Machine-learning estimates, not calculations

monoclinic HfO2, complex of a single Li atom replacing Hf and a single O vacancy at nearest-neighbour separation by surrogate HSE06 => binding energy of the complex formed via Li_Hf(-3) + v_O(0) → Li_Hf–v_O(-3) 0.22 eV